O on P's site in CuAl3P2Se2 (P-4m2) (in the growth that favours it most) was studied in ML-r2SCAN with HSE06 band edges (remark: further charges may be stable), where its formation energy with the Fermi level at midgap equals 3.0 eV.

H(i) in AgCl (Pnma) was studied in an ML model of the study of a defect (r2SCAN, against HSE06's band edges) (remark: further charges may be stable), where its defect formation energy E_f (EF at midgap, most favorable chemical potentials) equals 1.5 eV.

Within an ML model of the study of a defect (r2SCAN, against HSE06's band edges), Al(Ti) in Ti2TaO2N3 (Cmcm) (remark: further charges may be stable) is found to have a defect formation energy E_f (EF at midgap, most favorable chemical potentials) of 1.6 eV.

Ag(i) in ordered Sb2Se2.625S0.375 (P-1) was studied in an ML model of the study of a defect (r2SCAN+rVV10, against HSE06's band edges) (remark: further charges may be stable), where its defect formation energy E_f (EF at midgap, most favorable chemical potentials) equals 0.5 eV.

Te(I) in LaH2I (C2) was studied in an ML model of the study of a defect (r2SCAN+rVV10, against HSE06's band edges) (remark: further charges may be stable), where its defect formation energy E_f (EF at midgap, most favorable chemical potentials) equals 1.5 eV.

Within ML-r2SCAN with HSE06 band edges, Se(P) in BeThPO4N (P21/c) (at the chemical potential limit most favorable to the defect) (remark: further charges may be stable) is found to have a formation energy with the Fermi level at midgap of 4.6 eV.

Within an ML model of the study of a defect (r2SCAN, against HSE06's band edges), interstitial H in Ag2CdGeTe4 (I-4) (remark: further charges may be stable) is found to have a defect formation energy E_f (EF at midgap, most favorable chemical potentials) of 1.6 eV.

F(Te) in ordered AgInTe0.5Se1.5 (C2) (at the chemical potential limit most favorable to the defect) was studied in ML-r2SCAN+rVV10 with HSE06 band edges (remark: further charges may be stable), where its formation energy with the Fermi level at midgap equals 1.2 eV.

Te(I) in Li2CuI3 (Cmc21) was studied in an ML model of the study of a defect (r2SCAN+rVV10, against HSE06's band edges) (remark: further charges may be stable), where its defect formation energy E_f (EF at midgap, most favorable chemical potentials) equals 0.6 eV.

Ca on Zn's site in CuZn2GaTe4 (I-42m) was studied in an ML model of the study of a defect (r2SCAN, against HSE06's band edges) (remark: further charges may be stable), where its defect formation energy E_f (EF at midgap, most favorable chemical potentials) equals 1.4 eV.

Within ML-r2SCAN with HSE06 band edges, F(O) in Bi4V2O11 (P-1) (at the chemical potential limit most favorable to the defect) (remark: further charges may be stable) is found to have a formation energy with the Fermi level at midgap of -0.2 eV.

Interstitial H in Mg16TiSn7Ge8P32 (I-4) was studied in an ML model of the study of a defect (r2SCAN, against HSE06's band edges) (remark: further charges may be stable), where its defect formation energy E_f (EF at midgap, most favorable chemical potentials) equals 1.3 eV.

Within ML-r2SCAN+rVV10 with HSE06 band edges, V(Se) in SrYAsSe (R3m) (at the chemical potential limit most favorable to the defect) (remark: further charges may be stable) is found to have a formation energy with the Fermi level at midgap of 0.1 eV.

Within ML-r2SCAN+rVV10 with HSE06 band edges, As(Se) in InSiSe3 (P-31m) (at the chemical potential limit most favorable to the defect) (remark: further charges may be stable) is found to have a formation energy with the Fermi level at midgap of 1.1 eV.

Within ML-r2SCAN with HSE06 band edges, F on O's site in Sc7AlTeO14 (P-1) (in the growth that favours it most) (remark: further charges may be stable) is found to have a formation energy with the Fermi level at midgap of 1.1 eV.

Within ML-r2SCAN with HSE06 band edges, Na(Ba) in BaSr4Au2O8 (I4/mmm) (at the chemical potential limit most favorable to the defect) (remark: further charges may be stable) is found to have a formation energy with the Fermi level at midgap of 0.5 eV.

Nb(Ti) in Cs2ZnTiO4 (I-4) (at the chemical potential limit most favorable to the defect) was studied in ML-r2SCAN with HSE06 band edges (remark: further charges may be stable), where its formation energy with the Fermi level at midgap equals -0.1 eV.

Interstitial H in MgSnAsP (I212121) (in the growth that favours it most) was studied in ML-r2SCAN+rVV10 with HSE06 band edges (remark: further charges may be stable), where its formation energy with the Fermi level at midgap equals 1.4 eV.

O(i) in CuC4ONH7Cl (C2/m) (at the chemical potential limit most favorable to the defect) was studied in ML-r2SCAN with HSE06 band edges (remark: further charges may be stable), where its formation energy with the Fermi level at midgap equals 1.9 eV.

Mg(Ge) in ordered MgGeAs1.5P0.5 (C2) (at the chemical potential limit most favorable to the defect) was studied in ML-r2SCAN with HSE06 band edges (remark: further charges may be stable), where its formation energy with the Fermi level at midgap equals 1.5 eV.

Within an ML model of the study of a defect (r2SCAN, against HSE06's band edges), H(i) in Zn3Te2Se (I-4m2) (remark: further charges may be stable) is found to have a defect formation energy E_f (EF at midgap, most favorable chemical potentials) of 2.1 eV.

Within ML-r2SCAN with HSE06 band edges, Nb(Y) in YScO2Se (P21/m) (at the chemical potential limit most favorable to the defect) (remark: further charges may be stable) is found to have a formation energy with the Fermi level at midgap of 1.2 eV.

Cl(i) in ordered Cd0.5Mg0.5Te (P-4m2) (at the chemical potential limit most favorable to the defect) was studied in ML-r2SCAN+rVV10 with HSE06 band edges (remark: further charges may be stable), where its formation energy with the Fermi level at midgap equals 1.8 eV.

Within ML-r2SCAN with HSE06 band edges, vanadium on the La site in LaVO4 (I41/amd) (at the chemical potential limit most favorable to the defect) (remark: further charges may be stable) is found to have a formation energy with the Fermi level at midgap of 2.2 eV.